crystal  space group  method  average linear thermal expansion coefficient at 300 K [ppm/K]
cubic Al4GeAsP4  P-43m, #215  ML-r2SCAN+rVV10  3.9